Estimates, from a fitted model

For each compound: ML-estimated band gap energy [eV]; ML-estimated heat of formation [eV/atom]; ML-estimated melting point T_m [kelvin]; ML-estimated volume per atom [Å^3]
sodium potassium chromium oxide Na0.95K0.05CrO2 (R-3m) 3.18, -2.27, 2068, 10.3
strontium tin silver sulfide SrSnAg2S4 1.59, -0.86, 1168, 24
Cccm BaAl2Se4 4.20, -1.56, 1474, 28
RbSmGeO4 5.22, -2.76, 1702, 16.2
B0.08Al1.92O3 7.97, -3.43, 2008, 10.0
I3N 1.57, 0.35, 306, 37
silver tin telluride Ag2SnTe3 0.23, -0.15, 830, 32
ZrSi0.5Ge0.5Te4 0.61, -0.62, 1193, 30
gadolinium gallium rhodium sulfide Gd3GaRhS7 1.86, -1.71, 1582, 21
BaSe0.3O0.7 3.25, -2.72, 1907, 26
GaSe0.3Te0.7 1.59, -0.62, 1115, 28
vanadium thallium sulfide VTlS2 0.72, -0.84, 1274, 21
F-43m GaAs0.8Bi0.2 0.51, -0.31, 1104, 24
cesium samarium cadmium sulfide CsSm9Cd4S18 2.39, -1.91, 1696, 26
cobalt praseodymium sulfide CoPr0.0665S1.2635 0.32, -0.65, 1422, 15.4
gadolinium manganese tantalum oxide GdMnTaO5 3.28, -3.13, 1942, 12.7
Na2O4RbSb 3.72, -1.88, 1338, 15.4
NaRb3S14Ta2Y2 2.20, -1.39, 1146, 26
O11Sb2Ti4 2.84, -2.72, 1513, 12.1
cesium bismuth selenide Cs9Bi13Se24 0.82, -0.70, 1059, 34
Cu3NbS3.75Se0.25 2.52, -0.71, 1397, 20
BaHgSe4Si 2.71, -1.06, 1184, 29
Cs3Sb2Br7.6I1.4 2.37, -1.26, 906, 39
Au2O6SZn 2.78, -0.98, 878, 14.2
TaN0.02P0.98O 0.99, -1.79, 1961, 13.7
CaSb1.2Ta2.8O11 4.15, -2.81, 1856, 12.6
IrSb4 0.04, -0.33, 1316, 25
GdSc3S6 1.73, -2.22, 1753, 21
strontium magnesium tin telluride SrMgSnTe4 0.95, -0.91, 1128, 34
AgHg2InSe3.76S0.24 0.53, -0.34, 1032, 27
Ho4Se4Te3 1.01, -1.76, 1704, 28
sodium lead sulfide Na4PbS3 2.28, -1.04, 1093, 24